Surrogate-model predictions

With estimated HSE06, we obtain for a nearest-neighbor pair of an extra, interstitial Ni atom and a Nb_Hf substitution in monoclinic HfO2 a binding energy (attraction positive) for Nb_Hf(+1) + Ni_i(+2) → Nb_Hf–Ni_i(+3) of -0.31 eV. With ML-HSE06, we obtain for the Na_B-V_B complex in BN (F-43m) a binding energy (positive if they attract) (Fermi level at mid-gap) of 1.65 eV. With surrogate HSE06, we obtain for phosphorus on the zinc site beside substitutional cadmium on the zinc sublattice in zinc-blende ZnTe a binding energy evaluated at the valence band's top of 0.21 eV. Calculations on the Zn-on-Si substitution in the first coordination shell of one Ba atom in place of a host Si atom in orthorhombic Si2N2O with estimated HSE06 yield a binding energy (positive if they attract) (Ba_Si(-2) + Zn_Si(-2) → Ba_Si–Zn_Si(-4)) of -1.79 eV. Calculations on the Re_Al substitutional defect adjacent to the Al interstitial in rhombohedral LaAlO3 with ML-estimated HSE06 yield a pair binding energy at total charge +1 of 1.59 eV. Calculations on Cu at a C site paired with Mg in place of one C atom in diamond with surrogate HSE06 yield a binding energy (positive if they attract) (Cu_C(0) + Mg_C(-1) → Cu_C–Mg_C(-1)) of 6.15 eV. Calculations on Cl on O's site next to Sn on Hf's site in hafnon, HfSiO4 with ML-estimated HSE06 yield an energy lowering upon pairing, Cl_O(+1) + Sn_Hf(-2) → Cl_O–Sn_Hf(-1) of 1.45 eV. With estimated HSE06, we obtain for substitutional In on the Zn sublattice beside substitutional As on the Se sublattice in zinc-blende ZnSe (F-43m) a binding energy (positive if they attract) (As_Se(-1) + In_Zn(+1) → As_Se–In_Zn(0)) of 0.7 eV. With ML-estimated HSE06, we obtain for C on O's site next to interstitial Fe in θ-Al2O3 a binding energy of the +1 complex of 1.57 eV. Calculations on the 1NN complex of Sn substituting for W with Mo substituting for W in 2H-WSe2 (P63/mmc) with ML-estimated HSE06 yield a charge-conserving binding energy for Mo_W(0) + Sn_W(-2) → Mo_W–Sn_W(-2) of -0.19 eV. With ML-predicted HSE06, we obtain for the Cu_i-H_i complex in α-quartz SiO2 (P3221) a binding energy for E_F pinned at the conduction band's bottom of -0.35 eV. With ML-predicted HSE06, we obtain for a nearest-neighbor pair of indium on the silicon site and silver in place of one silicon atom in beta-Si3N4 (P63/m) a pair binding energy (Ag_Si(-2) + In_Si(-1) → Ag_Si–In_Si(-3)) of -0.8 eV. Calculations on one Te atom in place of a host P atom paired with the Cu interstitial at nearest-neighbour distance in zinc-blende GaP with ML-HSE06 yield a binding energy of the pair in charge state +2 of -0.3 eV. With ML-estimated HSE06, we obtain for Ca on Zr's site next to a vacancy of Zr in monoclinic ZrO2 (P21/c) a pair binding energy (Ca_Zr(-2) + v_Zr(-4) → Ca_Zr–v_Zr(-6)) of -1.05 eV. Calculations on W on the Ga sublattice adjacent to Hf occupying one Ga site in crystalline InGaZnO4, with Ga and Zn ordered in rows with ML-predicted HSE06 yield a binding energy evaluated at the conduction band's bottom of -0.14 eV. Calculations on Ge on Y's site next to P on O's site in cubic Y2O3 (Ia-3) with ML-estimated HSE06 yield a fixed-charge binding energy for Ge_Y(+1) + P_O(+5) → Ge_Y–P_O(+6) of 0.85 eV.